Machine-learning estimates (not calculations):

Calculations on CuNi2SeS2 [Cmc21] with ML-DFT (PBEsol) yield an intrinsic resistivity at 300 K of 74 μΩ-cm.
With ML-PBEsol, from the Fermi surface, we obtain for W3O6(V2O7) [P-62m, no. 189] a ⟨ω_p⟩ of 2.04 eV.
With ML-r2SCAN+U on a learned potential's paths, we obtain for Zn migration by the vacancy mechanism in Zn2MnO4 [P-1] (charge: 2, path: the easiest) an E_mig of 0.56 eV.
With ML-DFT (r2SCAN), we obtain for CsRb2Mo3N9O33 [Aem2, no. 39] an ε(0) of 5.33.
With an ML model of a dielectric-dependent hybrid with spin–orbit coupling, we obtain for Ba0.5Pb0.5Hf0.25Sn0.75O3/PbSnO3 on Sr0.5Pb0.5Sn0.75Ti0.25O3(001) (remark: this method failed a lab check) a VBO (Ba0.5Pb0.5Hf0.25Sn0.75O3 − PbSnO3) of -0.38 eV.
Calculations on calcium selenate [Fm-3m, no. 225] with ML-DFT (r2SCAN) yield a r2SCAN-calculated ε_inf of 2.69.
Calculations on beryllium replacing arsenic (Be_As) in ZnInAsTe [R3m, no. 160] (in the growth that favours it most) with ML-r2SCAN+rVV10 with HSE06 band edges (remark: further charges may be stable) yield a defect formation enthalpy with the Fermi energy at midgap of 1.47 eV.
With ML-r2SCAN+rVV10, we obtain for the dilute limit of Rh doping in antimony [R-3m, no. 166] a heat of solution ΔH_sol from the pure element of 0.23 eV.
Calculations on tetragonal BaTiO3(100) with an antifluorite Ir2P(110) overlayer, coincidence cell 2 with ML-r2SCAN+rVV10 (remark: this method failed a lab check) yield a work of separation W_sep of 1.52 J m⁻².
Calculations on TlBiSSe [R3m, no. 160] with ML-r2SCAN+rVV10 yield a formation energy from the elements of -0.50 eV atom⁻¹.
With ML-r2SCAN+rVV10, we obtain for LaYRe2Cl8O2 [P-1, no. 2] an effective mass of holes of 11.6 mₑ.
With ML-DFT (r2SCAN), we obtain for LaPd2In [Fm-3m, no. 225] an average linear thermal expansion coefficient at 300 K of 20.3 ppm/K.